# Properties predicted by machine learning for possibly hypothetical materials (not first-principles results)

[ML-r²SCAN] BaSrK2Te2F2 in P4mm: h⁺ polaron binding energy = 113 meV
[ML-r²SCAN+rVV10 and r²SCAN] LiHoSe2 in R-3m: h⁺ polaron binding energy = 72 meV
[ML-r²SCAN] La4NS3F3 in P63mc: h⁺ polaron binding energy = 162 meV
[ML-r²SCAN] AuVO4 in C2/c: h⁺ polaron binding energy = 131 meV
[ML-r²SCAN] NdY3ScAu3O12 in Im-3, cubic: h⁺ polaron binding energy = 175 meV
[ML-r²SCAN] YB3O6 in Ibam, orthorhombic: h⁺ polaron binding energy = 368 meV
[ML-r²SCAN+rVV10 and r²SCAN] gallium sulfide (Ga2S3) in P21/c, monoclinic: h⁺ polaron binding energy = 73 meV
[ML-r²SCAN+rVV10 and r²SCAN] InGeI3 in P-31m: h⁺ polaron binding energy = 38 meV